# Estimates from a network trained on simulations (not simulated directly)

a-Si0.51Al0.33Sc0.16O1.755 / ML-r²SCAN (remark: a learned potential made the glass) / predicted gap with tail states 4.31 eV
Hf6Zr3Fe4Co2Cu8 in R3m / ML-r²SCAN / predicted band gap 0.00 eV
Ca2Gd4Al21 in Cm / ML-r²SCAN / predicted band gap 0.00 eV
a-In0.59Zn0.35Zr0.06O1.355 / ML-r2SCAN+rVV10 (remark: a learned potential made the glass) / Young's modulus 105 GPa
Pnma LaLuO3(100) on P-3m1 BaMg2P2(10-11) / ML-r2SCAN+rVV10 (remark: this method failed a lab check) / work of separation 0.95 J/m²
Fe2CuGe4 in Cccm, paired Cu-on-Ge and Ge-on-Cu antisites, charge: 0 / ML-r²SCAN / energy to exchange two nearby atoms 0.92 eV
MnNi3/SiGe (001) / ML-r2SCAN with HSE06 band edges (remark: this method failed a lab check) / electron barrier 0.68 eV
a-La0.45Al0.33Si0.22O1.61 / an ML model of a learned potential / density 4.54 g/cm³
K (110) deposited on Ti-terminated orthorhombic perovskite-type CaTiO3 (010) / ML-r2SCAN+rVV10 with HSE06 band edges / electron barrier -0.10 eV
SiSbSe in Pnna / ML-r2SCAN+rVV10 / mean electron mass 0.53 electron masses
SrY3Te4 in I4/mmm, (211) surface / ML-r2SCAN+rVV10 / surface energy 0.63 J/m²
Au9Cu3O2 in P-4m2 / ML-r²SCAN / plasma frequency 4.04 eV
V3Si/InAlP2 (001) / ML-r²SCAN / interface energy 0.36 J/m²
a-Ge0.85Ta0.15OxNy (N/(N+O) = 0.29) / ML-r²SCAN (remark: a learned potential made the glass) / formation energy -1.72 eV/atom
HfTeS in F-43m / ML-HSE06+D3 / energy of formation -1.30 eV per atom
Nb3SI3Cl4 in P3m1 / ML-rev-vdW-DF2 / predicted band gap 0.70 eV